# A fitted model's guesses for materials that may not exist (not first-principles results)

ML-r²SCAN run on Te2NiGa6Si4 (R-3m) finished: resistivity–mean free path product along the best axis = 26 ×10⁻¹⁶ Ω m²
ML-r2SCAN+rVV10 run on a-C:H (17 at.% H, 1.817 g/cc) (remark: a learned potential made the glass; the potential biases the coordination) finished: average coordination number = 3
ML-r²SCAN run on SrCdZnP2 (Cmc21) finished: longitudinal d_max = 18 pC/N
ML-HSE run on Li2Ge4Se3S6 (Amm2) finished: below-gap reflectance = 0.13
ML-r2SCAN shifted to the HSE06 gap run on ordered Cs0.5K0.5Ga2AgS4 (R3m) finished: energy at which direct absorption first reaches 1 per micrometre = 2.6 eV
ML-r²SCAN run on La5PdGa2 (Pbam) finished: imaginary dielectric function ε2 (interband only) at 0.5 eV = 77
ML-r2SCAN+rVV10 run on Y2GeSe (Pmmn) finished: imaginary dielectric function ε2 (interband only) at 0.5 eV = 16
ML-r2SCAN shifted to the HSE06 gap + spin-orbit coupling run on SrGeSiS4 (P21/m) finished: reciprocal dispersive power = 13
ML-r²SCAN run on Ag4S2F (Cmcm) finished: 550 nm reflectance = 19 %
ML-r2SCAN+rVV10 run on Sc6GaSb2 (P-62m) finished: average volume per atom = 22 Å³ per atom
ML-r2SCAN+U shifted to the HSE06 gap run on Sr3MnTi2O9 (P-3m1) finished: Δn (long-wavelength limit) = 0.0022
ML-r²SCAN run on La2Ag2GeSe2S4 (P-1), 300 K finished: frequency ω at which the normalized cumulative κL reaches 90% = 85 1/cm